- ScNiAl4 [Cmcm]: ML-r2SCAN lowest bare plasma energy over all polarisations 2.82 eV
- Pt2Sn2Sr [I4/mmm, tetragonal]: ML-r2SCAN lowest bare plasma energy over all polarisations 4.50 eV
- Bi3Ca2Ga2 [Cmcm, orthorhombic]: ML-r2SCAN lowest bare plasma energy over all polarisations 1.63 eV
- MgCu2Sn4 [R-3m]: ML-r2SCAN lowest bare plasma energy over all polarisations 5.49 eV
- Mg3Rh3Ti [Pbca, orthorhombic]: ML-r2SCAN lowest bare plasma energy over all polarisations 2.63 eV
- Ag24HfPt20Zr3 [P2, monoclinic]: ML-r2SCAN lowest bare plasma energy over all polarisations 3.12 eV
- Co2HfRu [P21/m, monoclinic]: ML-r2SCAN lowest bare plasma energy over all polarisations 2.62 eV
- Ag2As2La [I4/mmm, tetragonal]: ML-r2SCAN lowest bare plasma energy over all polarisations 3.38 eV
- Ge10V9Zr3 [Cm, monoclinic]: ML-r2SCAN lowest bare plasma energy over all polarisations 1.63 eV
- Ag5Ca6Sn [Immm, orthorhombic]: ML-r2SCAN lowest bare plasma energy over all polarisations 3.57 eV
- GaPtScY [Amm2, orthorhombic]: ML-r2SCAN lowest bare plasma energy over all polarisations 2.24 eV
- PtRh8 [I4/mmm, tetragonal]: ML-r2SCAN lowest bare plasma energy over all polarisations 7.98 eV
- Cu2Rh [P-3m1, trigonal]: ML-r2SCAN lowest bare plasma energy over all polarisations 5.40 eV
- CrO6Rh2 [P42/mnm, tetragonal]: ML-r2SCAN lowest bare plasma energy over all polarisations 1.79 eV
- B6LaRh12 [R-3m, rhombohedral]: ML-r2SCAN lowest bare plasma energy over all polarisations 3.10 eV
- MgPt3Rh6Si [Fmm2, orthorhombic]: ML-r2SCAN lowest bare plasma energy over all polarisations 3.04 eV
- Ca5Rh2Y [Immm, orthorhombic]: ML-r2SCAN lowest bare plasma energy over all polarisations 2.69 eV
- Mg2Nb [I4/mmm, tetragonal]: ML-r2SCAN lowest bare plasma energy over all polarisations 3.56 eV
- Co2ORhSc [P42/mmc, tetragonal]: ML-r2SCAN lowest bare plasma energy over all polarisations 2.06 eV
- HfFeIrSn [F-43m]: ML-r2SCAN lowest bare plasma energy over all polarisations 2.48 eV
- AsBaRh [P-6m2, hexagonal]: ML-r2SCAN+rVV10 lowest bare plasma energy over all polarisations 1.49 eV
- Au4GaRh8Sr2 [Cmmm, orthorhombic]: ML-r2SCAN lowest bare plasma energy over all polarisations 2.43 eV
- MnSeTe [P3m1, trigonal]: ML-r2SCAN+rVV10 lowest bare plasma energy over all polarisations 2.82 eV
- Pd5SbZr [P4/mmm, tetragonal]: ML-r2SCAN lowest bare plasma energy over all polarisations 2.14 eV